# Surrogate-model predictions for real and hypothetical materials

With ML-r2SCAN+rVV10 shifted to the HSE06 gap, we obtain for Ce3O6Rb3S2Zr (space group #46) a n (E ∥ c, λ = 589 nm) of 2.0.
With ML-r2SCAN shifted to the HSE06 gap+SOC, we obtain for BaBiFSe2 (space group #129) a n (E ∥ c, λ = 589 nm) of 3.0.
With ML-r2SCAN+U shifted to the HSE06 gap, we obtain for Ba3O13V4 (space group #14) a n (E ∥ c, λ = 589 nm) of 2.0.
With ML-r2SCAN shifted to the HSE06 gap, we obtain for BaSrCa7Mg7Te16 (space group P-4m2) a n (E ∥ c, λ = 589 nm) of 2.6.
Calculations on La3O6Y (space group #8) with ML-r2SCAN shifted to the HSE06 gap yield a n (E ∥ c, λ = 589 nm) of 2.0.
With ML-r2SCAN shifted to the HSE06 gap, we obtain for Ag3PTe4 (space group #31) a n (E ∥ c, λ = 589 nm) of 3.5.
Calculations on BaGeO6Te (space group #163) with ML-r2SCAN shifted to the HSE06 gap yield a n (E ∥ c, λ = 589 nm) of 1.8.
With ML-r2SCAN shifted to the HSE06 gap, we obtain for F6FeRb (space group #166) a n (E ∥ c, λ = 589 nm) of 1.7.
With ML-r2SCAN+rVV10 shifted to the HSE06 gap, we obtain for BaIn2Se2S2 (space group R-3m) a n (E ∥ c, λ = 589 nm) of 2.5.
With ML-r2SCAN+rVV10 shifted to the HSE06 gap, we obtain for AuCl4Ga (space group #82) a n (E ∥ c, λ = 589 nm) of 1.9.
With ML-r2SCAN shifted to the HSE06 gap, we obtain for AlAuS2 (space group #122) a n (E ∥ c, λ = 589 nm) of 2.7.
Calculations on Cl6GePbTl2 (space group #12) with ML-r2SCAN+rVV10 shifted to the HSE06 gap yield a n (E ∥ c, λ = 589 nm) of 2.3.
Calculations on Ag2CsF6Rh (space group #148) with ML-r2SCAN shifted to the HSE06 gap yield a n (E ∥ c, λ = 589 nm) of 1.6.
With ML-r2SCAN+rVV10 shifted to the HSE06 gap, we obtain for Ra2OSe (space group Pnma) a n (E ∥ c, λ = 589 nm) of 2.2.
Calculations on Ge3I2Se2 (space group #166) with ML-r2SCAN+rVV10 shifted to the HSE06 gap yield a n (E ∥ c, λ = 589 nm) of 4.8.
Calculations on Ca2F3H (space group #38) with ML-r2SCAN shifted to the HSE06 gap yield a n (E ∥ c, λ = 589 nm) of 1.6.
With ML-r2SCAN shifted to the HSE06 gap, we obtain for ClCsO2 (space group #63) a n (E ∥ c, λ = 589 nm) of 1.6.
With ML-r2SCAN+U shifted to the HSE06 gap, we obtain for O12TaTl2U3 (space group #12) a n (E ∥ c, λ = 589 nm) of 2.1.
Calculations on KAlBiP3S7 (space group P3) with ML-r2SCAN shifted to the HSE06 gap yield a n (E ∥ c, λ = 589 nm) of 2.5.
Calculations on KMo2O8Y (space group #166) with ML-r2SCAN shifted to the HSE06 gap yield a n (E ∥ c, λ = 589 nm) of 1.9.
With ML-r2SCAN+rVV10 shifted to the HSE06 gap, we obtain for ZnCdTeS (space group P-42m) a n (E ∥ c, λ = 589 nm) of 2.8.
With ML-r2SCAN shifted to the HSE06 gap, we obtain for Ca4V2O9 (space group P-3c1) a n (E ∥ c, λ = 589 nm) of 2.2.
Calculations on BaKNaP2Sr (space group #5) with ML-r2SCAN+rVV10 shifted to the HSE06 gap yield a n (E ∥ c, λ = 589 nm) of 3.2.
With ML-r2SCAN+rVV10 shifted to the HSE06 gap, we obtain for HoISe (space group #59) a n (E ∥ c, λ = 589 nm) of 2.3.
Calculations on As10Cu4Sr (space group #160) with ML-r2SCAN shifted to the HSE06 gap yield a n (E ∥ c, λ = 589 nm) of 4.4.
With ML-r2SCAN shifted to the HSE06 gap, we obtain for B2CGeRb4 (space group #38) a n (E ∥ c, λ = 589 nm) of 3.1.
With ML-r2SCAN+rVV10 shifted to the HSE06 gap, we obtain for LaLiS2 (space group #19) a n (E ∥ c, λ = 589 nm) of 2.5.
Calculations on BaIn2Se2 (space group #166) with ML-r2SCAN shifted to the HSE06 gap+SOC yield a n (E ∥ c, λ = 589 nm) of 3.6.
With ML-r2SCAN shifted to the HSE06 gap, we obtain for Cs2F12HgP3 (space group #166) a n (E ∥ c, λ = 589 nm) of 1.5.
With ML-r2SCAN shifted to the HSE06 gap, we obtain for BBr4Na (space group #121) a n (E ∥ c, λ = 589 nm) of 1.8.
With ML-r2SCAN+rVV10 shifted to the HSE06 gap, we obtain for BrH2K3 (space group #164) a n (E ∥ c, λ = 589 nm) of 1.6.
Calculations on Ba3SnTe4 (space group #31) with ML-r2SCAN+rVV10 shifted to the HSE06 gap yield a n (E ∥ c, λ = 589 nm) of 3.0.